Q: What does ML-r2SCAN+U shifted to the HSE06 gap give for trigonal NiCeNaF6 in P-31c, #163?
A: The Abbe number (νd) is 86.